ML-r2SCAN, quasi-harmonic to first order predicts that K2In2O(OH)6 (Aea2) has a mean linear thermal expansion at 300 K by r2SCAN of 22 10⁻⁶/K.
ML-DFT (r2SCAN) predicts that non-crystalline Zn₄₂.₂Sn₅.₂O₅₂.₆ (remark: a learned potential made the glass) has a static dielectric constant of 13.
ML-r2SCAN on a learned potential's paths gives Rh vacancy migration in Ni1 Rh1 Ru1 (No. 12) (path: the easiest) a migration barrier of 1.7 eV.
ML-r2SCAN+rVV10 predicts that Sr5GeTe3 (Cmcm) has a formation energy of -1.5 eV/atom.
ML-DFT (r2SCAN) gives AgScSeS (R3m) an estimated band gap of 1.4 eV.
ML-r2SCAN+rVV10 gives CaHBr (001) [P4/nmm]/Bi₂TeO₅ (100) [Aem2] (remark: this method failed a lab check) a work of separation of 0.2 J/m².
ML-hybrid DFT (HSE06) predicts that the (11-22) surface of La2YH3SeS2 (P-6m2) (from the bulk band edges) has an ionization potential of 5.2 eV.
ML-DFT (r2SCAN) predicts that Al2 S10 Si3 Sr1 (No. 17) has an electronic permittivity of 4.4.